Estimates for ideal, clean interfaces

cubic Ca(110)/rhombohedral B₆As(01-12) junction | estimated r²SCAN+rVV10 (remark: this method failed a lab check: work of separation) | work of separation: 2.25 J/m²
orthorhombic perovskite SrNbO₃(101)/tetragonal BiOCl(001) junction | estimated r²SCAN+rVV10 (remark: this method failed a lab check: work of separation) | work of separation: 1.2 J/m²
orthorhombic Ru₅Si₃(010)/hexagonal CuS(0001) junction | estimated r²SCAN+rVV10 | work of separation: 2.13 J/m²
I4/mcm Nb5Si3(101) on P63/mmc Ti3Al(0001) | estimated r²SCAN+rVV10 | work of separation: 4.19 J/m²
cubic SrPd₂(110)/cubic LaSn₃(110) junction | estimated r²SCAN+rVV10 | work of separation: 2.28 J/m²
P63/mmc C(0001) on Pm-3m CoGa(110) | estimated r²SCAN+rVV10 | work of separation: 0.33 J/m²
Pt₃Sn(111)/SiO₂(001) (α-cristobalite structure) stack | estimated r²SCAN+rVV10 (remark: this method failed a lab check: a work of adhesion's change between two substrates) | work of separation: 1.58 J/m²
Pnma Fe3C(110) on P63/mmc Tc(0001) | estimated r²SCAN+rVV10 | work of separation: 4.83 J/m²